Values estimated by a neural network for known or invented materials (not calculations).

Q: What does ML-r²SCAN+rVV10 give for Cs₃KO₂ (space group C2/m)?
A: The electron effective mass is 0.4 mₑ.

Task: estimate the ML-DFT-PBEsol result for Zr₆InAl (space group Pm3̄).
Answer: bulk modulus B0 106 GPa

Task: estimate the ML-r²SCAN+rVV10 with HSE06 band edges result for the ScPt₃(100) [Pm3̄m]/SrSe(100) [Fm3̄m] interface (remark: this method failed a lab check).
Answer: electron barrier height 1.0 eV

Q: What does ML-DFT-r2SCAN give for Zr₈Ge₂C₇(0001) surface (space group P3̄m1)?
A: The surface energy is 1.2 J/m^2.

Task: estimate the ML-DFT-HSE06 result for SrBiO3 (space group Cmcm).
Answer: estimated energy gap 0.0 eV

Q: What does ML-DFT-r2SCAN give for a neutral S vacancy in Rh3Bi2S2 (space group C2/m) (S-rich)?
A: The ΔEf is 2.4 eV.

Q: What does ML-DFT-r2SCAN give for a ScAs/SiGe(001) stack?
A: The energy per unit interface area is 1.1 J/m^2.

Task: estimate the ML-r²SCAN with HSE06 band edges result for an Y₂C/SiGe(110) stack (remark: this method failed a lab check).
Answer: electron barrier height 0.6 eV

Task: estimate the ML-DFT-r2SCAN result for a-SiO₂/a-HfO₂ (oxide layer: 50% Rb + 50% Sm, 10.9×10¹⁴ cations/cm²) (remark: a learned potential made the glass; this method failed a lab check; the HfO2 is largely crystalline).
Answer: Vt shift -1.26 V

Task: estimate the ML-DFT-r2SCAN result for AgGa3 (space group Pm-3m).
Answer: estimated energy gap 0.0 eV

Task: estimate the ML-DFT-r2SCAN result for an α-FeSi₂/AlGaAs₂(001) stack.
Answer: energy per unit interface area 1.9 J/m^2

Task: estimate the ML-DFT-HSE06 result for K₂Ba(SO₄)₂ (space group P6̄m2).
Answer: high-frequency dielectric constant 2.3